Values estimated by a neural network (not calculations):

With ML-r2SCAN+rVV10, we obtain for amorphous silicon-carbon-hydrogen (25 at.% Si, 65 at.% C and 10 at.% H, 2.715 g/cm3) (remark: a learned potential made the glass; the potential biases the coordination) a mean number of nearest neighbours of 3.7. With ML-r2SCAN+U, we obtain for Mg<sub>3</sub>Mn<sub>2</sub>V<sub>3</sub>F<sub>21</sub> (space group C2/m) a J<sub>s</sub> of 0.241 T. Calculations on LiMnBr<sub>4</sub> (space group P-1) with ML-r2SCAN+U+rVV10 shifted to the HSE06 gap yield a direct-transition absorption onset at α = 1 × 10⁴ cm⁻¹ of 1.47 eV. With ML-DFT-HSE06, we obtain for the BiTeBr (0 0 1) surface (space group Pnma) (from the bulk band edges) an electron affinity (EA) of 4.59 eV. With ML-DFT-r2SCAN, we obtain for Ba<sub>2</sub>MgPd<sub>2</sub> (space group Immm) an elastic modulus c<sub>11</sub> of 62 GPa. Calculations on K<sub>3</sub>VZn<sub>4</sub>Pd<sub>3</sub> (space group C2/m) with ML-DFT-r2SCAN yield a longitudinal elastic wave velocity (v<sub>l</sub>) of 3.08 km/s. With ML-r2SCAN+U shifted to the HSE06 gap, we obtain for YNiO<sub>2</sub>(O<sub>2</sub>) (space group P-1) an estimated onset–gap separation (E<sub>onset</sub> − E<sub>gap</sub>) of 0.138 eV. Calculations on Rb<sub>3</sub>K(TeO<sub>3</sub>)<sub>2</sub> (space group P-3m1) with ML-DFT-r2SCAN yield an electron effective mass along the c axis of 2.9 m0. With ML-DFT-r2SCAN, we obtain for Ga12SiNi2Ag2Pt (space group Immm) a minimum reflectance of the dip of 60.9 %. With ML-r2SCAN+rVV10, we obtain for RbPbCl3 (space group Pnma) a m*<sub>DOS</sub> (electrons) of 1.44 m0. Calculations on SrAlSnH (space group P3m1) with ML-r2SCAN+rVV10 yield a Young modulus of 87 GPa. Calculations on Ta4ReSn2 (space group P4/nmm) with ML-DFT-r2SCAN yield a N(E<sub>F</sub>) of 0.578 per eV per atom. Calculations on Y<sub>3</sub>HfPd<sub>12</sub> (space group P4/mmm) with ML-DFT-r2SCAN yield an Im ε<sub>inter</sub> at ħω = 1.5 eV of 6.7. With ML-r2SCAN + spin-orbit coupling, we obtain for C<sub>10</sub>H<sub>13</sub>Br<sub>2</sub>RuO<sub>4</sub> (space group P-1) a SOC-induced conduction-band spin splitting of 0.0 meV. With ML-DFT-r2SCAN, we obtain for Li3AlSiO5 (space group Pna21) (at 300 K) a four-phonon share of heat-carrying phonon scattering in per cent of 3.88. With ML-DFT-r2SCAN, we obtain for K2H2RuI4F4 (space group P213) a T<sub>MFA</sub> of 10.4 K. Calculations on K<sub>2</sub>NaLiO<sub>2</sub> (space group Ibam) with ML-DFT-r2SCAN yield a m*<sub>DOS</sub> (electrons) of 0.44 m0. Calculations on Ca<sub>3</sub>Pt<sub>7</sub>Nb<sub>4</sub> (space group C2/m) with ML-DFT-r2SCAN yield a density of states at the Fermi level of 0.617 per eV per atom. Calculations on K<sub>2</sub>OsO<sub>3</sub>(OH)<sub>2</sub> (space group P2<sub>1</sub>2<sub>1</sub>2<sub>1</sub>) with ML-DFT-r2SCAN yield an elastic modulus c<sub>33</sub> of 44 GPa. Calculations on the Sr<sub>2</sub>AcAlO<sub>5</sub> (1 0 1) surface (space group I4/mcm) with ML-DFT-r2SCAN yield an azimuthally averaged tensile surface stress of 0.15 N/m. With ML-r2SCAN+rVV10, we obtain for TiAsH15C13N (space group R3m) a linear pressure coefficient of E<sub>g</sub> of -55 meV/GPa. With ML-DFT-r2SCAN, we obtain for Y<sub>2</sub>BePdO<sub>6</sub> (space group P2<sub>1</sub>/c) a m*<sub>DOS</sub> (electrons) of 4.1 m0. Calculations on SrHfC (space group P4/nmm) with ML-r2SCAN+rVV10 (remark: probably metallic, and in good metals electrons carry most of the heat) yield a lower limit of lattice thermal conductivity of 0.531 W/m·K. Calculations on Mn<sub>7</sub>P<sub>2</sub>At<sub>14</sub>PdSe<sub>7</sub>O<sub>6</sub> (space group P1) with ML-r2SCAN+rVV10 yield a J<sub>s</sub> of 0.006 T.